At the ML-r2SCAN level, a CsRb7Au2O(001) slab (Pm, No. 6) shows a surface energy σ of 0.08 J/m^2.
According to ML-r2SCAN, amorphous Nb75Ti14Al11 oxide (remark: a learned potential made the glass) has a total dielectric constant (electronic + ionic) of 21.9.
At the ML-r2SCAN+rVV10 with HSE06 band edges level, 1L PdS2 supported on ZrSiS (remark: this method failed a lab check) shows an Ec − EF at the interface of 0.83 eV.
At the ML-r2SCAN+rVV10 level, RhGa2 (Pa-3) shows a K0 of 143 GPa.
According to ML-r2SCAN, BaSc2Al4Ga3Cu3Ge2 (Cmmm, No. 65) has a plasma frequency of 3.80 eV.
At the ML-HSE06 level, amorphous Mg66Sc34 oxide (remark: a learned potential made the glass) shows a predicted Eg including tail states of 4.68 eV.
At the ML-r2SCAN+rVV10 level, 1L WS2 supported on Cd (10-10) shows an energy per unit area to separate the interface into unrelaxed slabs of 0.40 J/m^2.
At the ML-r2SCAN level, K9CuP11H14O40 (P-1, No. 2) (temperature: 300 K) shows a lattice thermal conductivity without isotope scattering of 0.84 W/(m·K).
According to ML-r2SCAN+U, Ba3NiAgAu6F27 (Fdd2) has a K0 of 36.3 GPa.
At the ML-r2SCAN level, the a-SiO2/a-HfO2 interface with Po–Ti oxide interlayer (cation ratio 50:50) (remark: a learned potential made the glass; this method failed a lab check; the HfO2 is largely crystalline) shows a ΔVth of -0.741 V.
According to ML-r2SCAN, Zr2AlGe3 (Amm2) has a K0 of 116 GPa.
At the ML-r2SCAN+rVV10 with HSE06 band edges level, a Ru (0001) coating on Ti-terminated CaTiO3 (010) shows an Ec − EF at the interface of 0.59 eV.